Estimated by a model fitted to DFT

- θ-Al2O3, copper-oxygen pair (Cu_Al–O_Al): surrogate HSE06 (remark: shallow levels aren't counted) acceptor ionization energy (0/1-) 2.81 eV